Estimated by a model fitted to DFT

## Lu (101̄0) on top of ZrTe (101̄0)
surrogate r2SCAN+rVV10 results
ideal work of separation: 1.96 J/m2

## R-3 Mo3Te4(10-11) on Pm-3m ZrRu(110)
surrogate r2SCAN+rVV10 results
ideal work of separation: 2.18 J/m2

## FeAl₃Si₂ (001) on top of Be (101̄0)
surrogate r2SCAN+rVV10 results
ideal work of separation: 2.47 J/m2

## SrNbO₃ (010) on top of Ni₃Ge (100)
surrogate r2SCAN+rVV10 results
ideal work of separation: 3.17 J/m2

## Ca (001) on top of Ti-terminated PbTiO₃ (100)
surrogate r2SCAN+rVV10 results
remark: this method failed a lab check: a work of adhesion's change between two substrates
ideal work of separation: 2.61 J/m2

## SrSe (100) on top of K₂PdCl₄ (001)
surrogate r2SCAN+rVV10 results
ideal work of separation: 0.25 J/m2

## NbSe₂ (0001) on top of BaAl₂O₄ (0001)
surrogate r2SCAN+rVV10 results
remark: this method failed a lab check: work of separation
ideal work of separation: 0.47 J/m2

## Cu₁₅Si₄ (110) on top of LaCd (110)
surrogate r2SCAN+rVV10 results
ideal work of separation: 2.53 J/m2

## TiN(001) on Li2O(110) (antifluorite structure)
surrogate r2SCAN+rVV10 results
remark: this method failed a lab check: a work of adhesion's change between two substrates
ideal work of separation: 0.89 J/m2

## Cr₅B₃ (112) on top of NdGa₂ (101̄1)
surrogate r2SCAN+rVV10 results
ideal work of separation: 3.54 J/m2

## HfRu (110) on top of SrTe (100)
surrogate r2SCAN+rVV10 results
remark: this method failed a lab check: work of separation
ideal work of separation: 1.27 J/m2

## hexagonal Co (101̄1) on top of Ru (101̄1)
surrogate r2SCAN+rVV10 results
ideal work of separation: 5.03 J/m2

## ScPt₃ (111) on top of InGaO₃ (0001)
surrogate r2SCAN+rVV10 results
remark: this method failed a lab check: work of separation
ideal work of separation: 1.99 J/m2

## HfTe₃ (001) on top of PtCoO₂ (0001)
surrogate r2SCAN+rVV10 results
ideal work of separation: 2.91 J/m2

## Ir (111) on top of BaAgSb (101̄0)
surrogate r2SCAN+rVV10 results
remark: this method failed a lab check: work of separation
ideal work of separation: 1.75 J/m2

## Ca (111) on top of Co-terminated CoSi (111)
surrogate r2SCAN+rVV10 results
remark: this method has passed no lab check, and failed one on pairs that react
ideal work of separation: 2.31 J/m2

## ScPt (110) on top of MgAl₂O₄ (110)
surrogate r2SCAN+rVV10 results
remark: this method failed a lab check: work of separation
ideal work of separation: 1.8 J/m2

## HfB₁₂ (111) on top of W₂C (010)
surrogate r2SCAN+rVV10 results
ideal work of separation: 5.47 J/m2

## Fm-3m TiN(100) on I4/m Ba2CaWO6(001)
surrogate r2SCAN+rVV10 results
remark: this method failed a lab check: work of separation
ideal work of separation: 2.2 J/m2

## WC (112̄0) on top of Ni₃B (010)
surrogate r2SCAN+rVV10 results
ideal work of separation: 4.94 J/m2

## NiSi (111) on top of Ga₄GeO₈ (001)
surrogate r2SCAN+rVV10 results
remark: this method failed a lab check: work of separation
ideal work of separation: 2.18 J/m2

## I41/amd YSi2(001) on R-3m CdCl2(0001)
surrogate r2SCAN+rVV10 results
remark: this method failed a lab check: work of separation
ideal work of separation: 0.27 J/m2

## NiAl (110) on top of Tl (101̄0)
surrogate r2SCAN+rVV10 results
ideal work of separation: 1.39 J/m2

## ZnAl₂S₄ (110) on top of BaZrO₃ (110)
surrogate r2SCAN+rVV10 results
ideal work of separation: 1.34 J/m2

## CoGa (111) on top of ZrGe (001)
surrogate r2SCAN+rVV10 results
ideal work of separation: 4.01 J/m2

## YAg (100) on top of La₃TaO₇ (001)
surrogate r2SCAN+rVV10 results
remark: this method failed a lab check: work of separation
ideal work of separation: 2.08 J/m2

## GaP (111)B on top of MgAl₂Se₄ (0001)
surrogate r2SCAN+rVV10 results
ideal work of separation: 0.31 J/m2

## RuO₂ (101) on top of LaCuO₂ (112̄0)
surrogate r2SCAN+rVV10 results
remark: this method failed a lab check: work of separation
ideal work of separation: 0.98 J/m2

## P63/mmc AlTi4N3(0001) on Im-3m V(110)
surrogate r2SCAN+rVV10 results
ideal work of separation: 5.01 J/m2

## Ta (110) on top of Ge (100)
surrogate r2SCAN+rVV10 results
remark: this method failed a lab check: work of separation
ideal work of separation: 3.02 J/m2

## Ca (110) on top of Ti₃B₄ (001)
surrogate r2SCAN+rVV10 results
ideal work of separation: 1.33 J/m2

## Cmcm CaAg(010) on Pmmn Cu3Sn(100)
surrogate r2SCAN+rVV10 results
ideal work of separation: 1.68 J/m2